ML-r2SCAN predicts that a-Ta67Zr14Ni11W8 (remark: a learned potential made the glass) has a density of 14.32 g/cm³. ML-r2SCAN+rVV10 predicts that non-crystalline 51.6In2O3–36.1ZrO2–12.3Bi2O3 (mol%) (remark: a learned potential made the glass) has a density of 6.82 g/cm³. ML-r2SCAN+rVV10 predicts that amorphous Al72Hf28 oxide (remark: a learned potential made the glass) has a density of 5.38 g/cm³. ML-r2SCAN+rVV10 predicts that non-crystalline Sn6Se51Te43 (remark: a learned potential made the glass) has a density of 5.11 g/cm³. ML-r2SCAN predicts that amorphous Fe40B24Co28Hf8 (remark: a learned potential made the glass) has a density of 8.67 g/cm³. ML-r2SCAN+rVV10 gives non-crystalline 39Nb2O5–34La2O3–27Al2O3 (mol%) (remark: a learned potential made the glass) a density of 5.03 g/cm³. ML-r2SCAN+rVV10 predicts that non-crystalline Sb32Ge11As25Te32 (remark: a learned potential made the glass) has a density of 5.68 g/cm³. ML-r2SCAN+rVV10 predicts that amorphous Ga51In25Te24 (remark: a learned potential made the glass) has a density of 5.85 g/cm³. ML-r2SCAN+rVV10 predicts that amorphous Si84Co16 oxide (remark: a learned potential made the glass) has a density of 2.49 g/cm³. ML-r2SCAN+rVV10 predicts that non-crystalline 31.6In2O3–53.9SiO2–10.5HfO2–3.9ZnO (mol%) (remark: a learned potential made the glass) has a density of 5.18 g/cm³. ML-r2SCAN+rVV10 predicts that non-crystalline 31.5Y2O3–32.2TiO2–28BaO–8.4Nb2O5 (mol%) (remark: a learned potential made the glass) has a density of 4.92 g/cm³. ML-r2SCAN+rVV10 predicts that non-crystalline As45P55 (remark: a learned potential made the glass) has a density of 3.57 g/cm³. ML-r2SCAN+rVV10 predicts that amorphous Sb57In22Si21 oxide (remark: a learned potential made the glass) has a density of 5.35 g/cm³. ML-r2SCAN+rVV10 gives amorphous Zr36Al33Hf31 oxynitride with 12% N (remark: a learned potential made the glass) a density of 6.31 g/cm³. ML-r2SCAN+rVV10 gives non-crystalline Sb60S9Te31 (remark: a learned potential made the glass) a density of 5.81 g/cm³. ML-r2SCAN+rVV10 predicts that non-crystalline Te38In62 (remark: a learned potential made the glass) has a density of 6.19 g/cm³. ML-r2SCAN+rVV10 predicts that non-crystalline 82BaO–18TiO2 (mol%) (remark: a learned potential made the glass) has a density of 5.27 g/cm³. ML-r2SCAN+rVV10 gives amorphous Zn44Ag29In27 oxide (remark: a learned potential made the glass) a density of 6.60 g/cm³. ML-r2SCAN+rVV10 predicts that non-crystalline Hf0.6Al0.4O0.737N0.708 (remark: a learned potential made the glass) has a density of 7.79 g/cm³. ML-r2SCAN+rVV10 gives amorphous Ti36Y34Hf30 oxide (remark: a learned potential made the glass) a density of 6.17 g/cm³. ML-r2SCAN+rVV10 predicts that non-crystalline As41S32Se27 (remark: a learned potential made the glass) has a density of 3.73 g/cm³. ML-r2SCAN gives a-Fe43Co35B22 (remark: a learned potential made the glass) a density of 7.74 g/cm³. ML-r2SCAN+rVV10 gives amorphous La37Ca33Y30 oxynitride with 65% N (remark: a learned potential made the glass) a density of 4.79 g/cm³. ML-r2SCAN+rVV10 predicts that amorphous Hf39Al37Si24 oxide (remark: a learned potential made the glass) has a density of 5.64 g/cm³. ML-r2SCAN+rVV10 gives non-crystalline Al0.56Si0.31La0.13O0.662N0.662 (remark: a learned potential made the glass) a density of 3.66 g/cm³. ML-r2SCAN+rVV10 gives amorphous N95Zr5 oxide (remark: a learned potential made the glass) a density of 3.37 g/cm³. ML-r2SCAN+rVV10 predicts that non-crystalline Si0.89Ca0.06B0.05O1.059N0.57 (remark: a learned potential made the glass) has a density of 2.56 g/cm³. ML-r2SCAN+rVV10 predicts that non-crystalline Hf0.63B0.2Si0.17O0.834N0.711 (remark: a learned potential made the glass) has a density of 7.65 g/cm³. ML-r2SCAN+rVV10 predicts that non-crystalline Ge36Te55Se9 (remark: a learned potential made the glass) has a density of 5.29 g/cm³. ML-r2SCAN+rVV10 gives non-crystalline As53Te27S20 (remark: a learned potential made the glass) a density of 4.61 g/cm³. ML-r2SCAN+rVV10 gives amorphous Si49B40Zr11 oxynitride with 62% N (remark: a learned potential made the glass) a density of 2.92 g/cm³. ML-r2SCAN+rVV10 predicts that non-crystalline 46.4La2O3–35.5Al2O3–18.2TiO2 (mol%) (remark: a learned potential made the glass) has a density of 5.05 g/cm³.